Machine-learning estimates, not calculations

HfO2 in Pca21, Br on O's site next to Br on O's site / ML-HSE06 / binding energy (positive if they attract) (Br_O(+1) + Br_O(+3) → Br_O–Br_O(+4)) 0.03 eV
4H-carborundum, Mg replacing Si next to Si on the C site (MgSi–SiC) / surrogate HSE06 / binding energy (positive if they attract) (Mg_Si(+1) + Si_C(+1) → Mg_Si–Si_C(+2)) 2.65 eV